Estimates from a network trained on simulations for real and hypothetical materials (not first-principles results):

* amorphous magnesium aluminum oxide (Al/(Mg+Al) = 0.41): an ML model of a learned potential ρ_mass 2.9 g/cc
* amorphous Te-S-Sb-Si (17 at.% S, 15 at.% Sb and 8 at.% Si, balance Te): an ML model of a learned potential ρ_mass 5.1 g/cc
* amorphous silicon strontium yttrium oxide (Sr/(Si+Sr+Y) = 0.2, Y/(Si+Sr+Y) = 0.08): an ML model of a learned potential ρ_mass 2.9 g/cc
* amorphous Ge21Si15S64: an ML model of a learned potential ρ_mass 2.2 g/cc
* amorphous Se-S-As (21 at.% S and 8 at.% As, balance Se): an ML model of a learned potential ρ_mass 3.7 g/cc
* amorphous As9Sb6Se80Te5: an ML model of a learned potential ρ_mass 4.4 g/cc
* amorphous Ge26Sb30Te38Se6: an ML model of a learned potential ρ_mass 5.7 g/cc
* amorphous silicon aluminum oxide (Si0.88Al0.12O1.94): an ML model of a learned potential ρ_mass 2.2 g/cc
* amorphous S40Ta33Al27 oxynitride with 29% N: an ML model of a learned potential ρ_mass 4.8 g/cc
* amorphous silicon yttrium magnesium oxide (Y/(Si+Y+Mg) = 0.27, Mg/(Si+Y+Mg) = 0.08): an ML model of a learned potential ρ_mass 3.1 g/cc
* amorphous SiTaYON (22.8 at.% Si, 8.5 at.% Ta, 2.7 at.% Y, 56.1 at.% O and 9.9 at.% N): an ML model of a learned potential ρ_mass 3.9 g/cc
* amorphous strontium aluminum silicon oxide (Al/(Sr+Al+Si) = 0.4, Si/(Sr+Al+Si) = 0.17): an ML model of a learned potential ρ_mass 3.5 g/cc
* amorphous As85Ta15 oxynitride with 36% N: an ML model of a learned potential ρ_mass 4.8 g/cc
* amorphous SiSrAlON (18.4 at.% Si, 17.1 at.% Sr, 8.3 at.% Al, 35.4 at.% O and 20.8 at.% N): an ML model of a learned potential ρ_mass 3.6 g/cc
* amorphous silicon magnesium aluminum oxide (Si0.85Mg0.1Al0.05O1.875): an ML model of a learned potential ρ_mass 2.3 g/cc
* amorphous Se79Al14Sr7 oxide: an ML model of a learned potential ρ_mass 3.6 g/cc